Output of a DFT surrogate for materials that may not exist (not simulated directly)

Platinum dissolved at low concentration in tetragonal thallium [I4/mmm] was studied in ML-r²SCAN, where its heat of solution from its element equals 0.27 eV.